| formula | symmetry | functional | result |
|---|---|---|---|
| YC4P2 | P42/mnm | ML-r²SCAN | plasma frequency 3.7 eV |
| CePa2F11 | Ibam | ML-r²SCAN | plasma frequency 0.3 eV |
| Ca3Ag6Sn5 | Immm | ML-r²SCAN | plasma frequency 4.0 eV |
| CaPtIn2 | Cmcm | an ML model of the bands' velocities (r2SCAN, with PBEsol's spin-orbit correction) | plasma energy in r2SCAN 4.6 eV |
| CsYbCoS3 | Cmcm | ML-r2SCAN+rVV10 | plasma frequency 0.9 eV |
| V7Pb | I4/mmm | ML-r²SCAN | plasma frequency 2.7 eV |
| Ag3Au4Zn2 | C2/m | ML-r²SCAN | plasma frequency 7.7 eV |
| YAl9Pd5Pt6 | I4mm | ML-r²SCAN | plasma frequency 4.3 eV |